## Bi dissolved in Ta at 650 K
ML-DFT-r2SCAN results
free energy of segregation to grain boundaries: -0.73 eV

## Tl dissolved in Ag at 550 K
ML-DFT-r2SCAN results
free energy of segregation to grain boundaries: -0.25 eV

## S in Cu at 400 K
ML-DFT-r2SCAN results
free energy of segregation to grain boundaries: -1.04 eV

## Tl dissolved in Ag at 650 K
ML-DFT-r2SCAN results
free energy of segregation to grain boundaries: -0.24 eV

## F dissolved in Ag at 900 K
ML-DFT-r2SCAN results
free energy of segregation to grain boundaries: -0.58 eV

## Os dissolved in Au at 600 K
ML-DFT-r2SCAN results
free energy of segregation to grain boundaries: -0.10 eV

## P dissolved in Cu at 700 K
ML-DFT-r2SCAN results
free energy of segregation to grain boundaries: -0.85 eV

## Ca dissolved in Cu at 650 K
ML-DFT-r2SCAN results
free energy of segregation to grain boundaries: -1.36 eV

## O dissolved in Pd at 700 K
ML-DFT-r2SCAN results
free energy of segregation to grain boundaries: -0.53 eV

## Se dissolved in Ta at 800 K
ML-DFT-r2SCAN results
free energy of segregation to grain boundaries: -1.66 eV

## Ir dissolved in Ni at 450 K
ML-DFT-r2SCAN results
free energy of segregation to grain boundaries: -0.22 eV

## K in Co at 550 K
ML-DFT-r2SCAN results
free energy of segregation to grain boundaries: -1.88 eV

## Sn dissolved in Rh at 550 K
ML-DFT-r2SCAN results
free energy of segregation to grain boundaries: -0.55 eV

## Ca dissolved in Al at 400 K
ML-DFT-r2SCAN results
free energy of segregation to grain boundaries: -1.14 eV

## O dissolved in Al at 500 K
ML-DFT-r2SCAN results
free energy of segregation to grain boundaries: -0.34 eV

## Al dissolved in Mo at 700 K
ML-DFT-r2SCAN results
free energy of segregation to grain boundaries: -0.23 eV

## Pd impurity in HCP Co at T = 900 K
ML-DFT-r2SCAN results
free energy of segregation to grain boundaries: -0.26 eV

## Ge in Co at 700 K
ML-DFT-r2SCAN results
free energy of segregation to grain boundaries: -0.32 eV

## Br in Al at 800 K
ML-DFT-r2SCAN results
free energy of segregation to grain boundaries: -1.60 eV

## In dissolved in Ru at 900 K
ML-DFT-r2SCAN results
free energy of segregation to grain boundaries: -0.72 eV

## H in Rh at 700 K
ML-DFT-r2SCAN results
free energy of segregation to grain boundaries: -0.37 eV

## Si in Ni at 900 K
ML-DFT-r2SCAN results
free energy of segregation to grain boundaries: -0.38 eV

## Sn in Ti at 700 K
ML-DFT-r2SCAN results
free energy of segregation to grain boundaries: -0.23 eV

## Pb in Au at 800 K
ML-DFT-r2SCAN results
free energy of segregation to grain boundaries: -0.45 eV